To the reader: each result here is what a machine-learned model estimates the named functional would give, not a calculation or measurement. Some random noise has been added.

Going by ML-estimated DFT (r2SCAN), the relaxed film-substrate work of separation for TiAl (101) on polar orthorhombic hafnia-type ZrO₂ (210) with hydrogen at a dose of 1.0e15 cm^-2 between them (remark: not checked against measurements) should be 1.0 J/m2.
The value we adopt for the ML-estimated DFT (r2SCAN) work of separation of Y₂SiO₅ (1̄11) coated with Pd (001), with 5.3 atoms/nm² of boron at the boundary (remark: not checked against measurements) is 0.8 J/m2.
For the (H_{N} + Na_{i}) complex in c-BN, ML-estimated hybrid DFT (HSE06) gives the binding energy (positive if they attract) (between neutral defects) as 6.8 eV.
We consider Cu on Si's site next to Sn on Si's site in zinc-blende SiGe (F-43m, an ordered alloy), for which the ML-estimated hybrid DFT (HSE06) E<sub>bind</sub> (positive if bound) for neutral pair from neutral constituents is about -0.17 eV.
What does ML-estimated DFT (r2SCAN) give for the relaxed work of adhesion of a film of Cu (111) on NiGe (111) with 3.7 atoms/nm² of oxygen at the interface (remark: not checked against measurements)? about 1.7 J/m2.
As for C on O's site next to P on O's site in hexagonal La2O3 (P-3m1), the pairing energy (neutral pair from neutral constituents, > 0 is attractive) with ML-estimated hybrid DFT (HSE06) comes out at about 1.5 eV.
The predicted binding energy E_b (neutral defects, isolated defects minus complex) for interstitial Co next to interstitial Mo in monoclinic HfO2 (P21/c), using ML-estimated hybrid DFT (HSE06), is about 0.1 eV.
Note that the ML-estimated DFT (r2SCAN) relaxed work of adhesion for LiAlO₂ (100) covered first with 12.5 atoms/nm² of fluorine and then with Ag (111) (remark: not checked against measurements) is 0.47 J/m2.
For the Te_Si substitutional defect at the junction of Lu and Si (111) (remark: an idealized interface), the energy of segregation (dopant at the optimal interface site minus dopant in the semiconductor) at the ML-estimated DFT (r2SCAN) level of theory is -2.4 eV.
The impurity-modified work of separation for the Nb (110)-on-HfSiO₄ (101) interface carrying 1.3e15 atoms/cm² of oxygen (remark: this method failed a lab check: a work of adhesion's change between two substrates), according to ML-estimated r2SCAN+rVV10, is 1.2 J/m2.
According to ML-estimated r2SCAN+rVV10, the separation energy per unit area (after relaxation, impurity kept on the side that minimizes the energy) for Sr (001) on BaO-terminated BaZrO₃ (001) with fluorine at 3.6 atoms per nm² between them (remark: this method failed a lab check: a work of adhesion's change between two substrates) equals about 0.69 J/m2.
If you need the work of separation (relaxed separated slabs minus the joined interface, per unit area, with the impurity on its preferred side) for In (101) on TiO2-terminated SrTiO₃ (001) with 6.6e14 nitrogen atoms per square centimetre where the two meet (remark: not checked against measurements), ML-estimated DFT (r2SCAN) gives 0.67 J/m2.
Modelling Ir (111) on corundum-type In₂O₃ (0001) with 12.7 atoms/nm² of oxygen trapped beneath the film (remark: not checked against measurements) with ML-estimated DFT (r2SCAN), one finds that the relaxed work of separation (cost per unit area of detaching the film, with the impurity on the more favourable face) is 0.5 J/m2.
Estimated association energy (energy released on pairing) for neutral pair from neutral constituents for the Cl_P–B_In center in ZB InP (ML-estimated hybrid DFT (HSE06)): 0.91 eV.
Evaluating the relaxed work of separation (impurity left on the energetically preferred surface) for K (110) in contact with LaB₆ (111) across an interface containing an amount of boron equivalent to 4.00 ML (remark: this method has passed no lab check, and failed one on pairs that react) with ML-estimated r2SCAN+rVV10 gives 1.5 J/m2.
We report the ML-estimated hybrid DFT (HSE06) complex binding energy (positive means attraction) for neutral pair from neutral constituents for a substitutional scandium impurity paired with a substitutional calcium impurity (ScSi–CaSi) in silicon-I as 2.7 eV.
